CaSrNbWO$_6$ in F$\bar{4}$3m
functional: ML-r²SCAN+U
estimated band gap: 0.59 eV